Approximate values: calculated results with some random noise added.

Our approximate PBE0 estimate of the ε(2+/+) − E_v for the sulfur-carbon pair (S_O–C_O) in monoclinic HfO2 (No. 14) (remark: a level of C_O–S_O may be missing) is about 2.31 eV.
Using approximate hybrid DFT (HSE06), we find that the ε(−/2−) − E_v for Ga on Al's site next to interstitial H in α-Al2O3 (R-3c) (remark: some electrons of Ga_Al–H_i(-2) may be the host's own) is about 8.28 eV.
Approximate DFT (r2SCAN) puts the ε(0/−) − E_v for the yttrium-sulfur pair (Y_Al–S_N) in 2H-AlN (remark: at or just beyond a band edge in HSE06) at about 4.96 eV.
Next is the tungsten-fluorine pair (W_Mo–F_S) in molybdenite (MoS2) (No. 194), where approximate DFT (r2SCAN) puts the ε(+/0) − E_v at 0.29 eV.
Property: ε(2+/0) − E_v; system: the hydrogen-tellurium pair (H_i–Te_As) in CuAu-type InGaAs2 (long-range-ordered alloy) (remark: the host may rearrange around Te_As–H_i(0)); approximate hybrid DFT (HSE06) value: 0.1 eV.
As for the zinc-copper pair (Zn_i–Cu_Zn) in wurtzite ZnO (remark: Cu_Zn–Zn_i(+2) has rearranged away from the named sites), the ε(2+/+) − E_v with approximate hybrid DFT (HSE06) comes out at 0.43 eV.
Our approximate DFT (r2SCAN) estimate of the ε(2+/0) − E_v for Na on Cd's site next to P on Te's site in zinc-blende CdTe (F-43m) (remark: the host may rearrange around Na_Cd–P_Te(+2); the host may rearrange around Na_Cd–P_Te(0); a lower state of Na_Cd–P_Te(0) may be missing) is about 0.2 eV.
The predicted ε(−/2−) − E_v for the vacancy-carbon pair (V_N–C_Si) in beta-Si3N4 (remark: C_Si–v_N can rearrange into a lower defect), using approximate PBE0, is 4.61 eV.
Going by approximate DFT (r2SCAN), the ε(0/2−) − E_v for the calcium-calcium pair (Ca_Y–Ca_Y) in C-type Y2O3 should be about 0.3 eV.
